Calculated results with some random noise added

crystal, space group, system, method, remark, result
monoclinic ordered Hf₀.₅Zr₀.₅O₂, "Pc, no. 7", "defect pair of Ga replacing Hf and Y replacing Hf, ordered alloy", approximate HSE06 hybrid DFT, some electrons of Ga_Hf–Y_Hf(-4) may be the host's own; the host may rearrange around Ga_Hf–Y_Hf(-4), transition level below conduction band (-2/-4) 0.39 eV
monoclinic ZnGaInO₄, "P2/m, no. 10", "F at an interstitial site, ordered alloy", approximate HSE06 hybrid DFT, F_i can rearrange into a lower defect, transition level below conduction band (0/-1) 1.83 eV
AlN, -, defect pair of C replacing N and Sc replacing Al, approximate HSE06 hybrid DFT, -, transition level below conduction band (+3/0) 4.83 eV
α-quartz SiO₂, "P3₂21, no. 154", C replacing Si, approximate HSE06 hybrid DFT, -, transition level below conduction band (+1/0) 7.11 eV
GaP, -, defect pair of Si replacing Ga and a P monovacancy, approximate HSE06 hybrid DFT, Si_Ga–v_P can rearrange into a lower defect, transition level below conduction band (+2/0) 1.53 eV
β-Ga₂O₃, -, defect pair of C replacing O and C replacing O, approximate HSE06 hybrid DFT, -, transition level below conduction band (-1/-2) 0.65 eV
alpha-Al₂O₃, -, defect pair of C replacing O and Mg replacing Al, approximate HSE06 hybrid DFT, -, transition level below conduction band (+2/+1) 5.27 eV
wurtzite BeO, "P6₃mc, no. 186", defect pair of F replacing O and an O monovacancy, approximate HSE06 hybrid DFT, -, transition level below conduction band (+1/0) 2.57 eV
MgO, -, defect pair of Ti replacing Mg and H at an interstitial site, approximate HSE06 hybrid DFT, -, transition level below conduction band (0/-1) 0.87 eV
monoclinic HfO₂, -, Ti replacing Hf, approximate HSE06 hybrid DFT, -, transition level below conduction band (-1/-2) 0.16 eV
cubic Sc₂O₃, "Ia-3, no. 206", defect pair of Si replacing Sc and a Sc monovacancy, approximate HSE06 hybrid DFT, -, transition level below conduction band (-2/-4) -0.63 eV